W₂CoYO₈ (P2) | ML-r2SCAN | width of the magnon spectrum 38 meV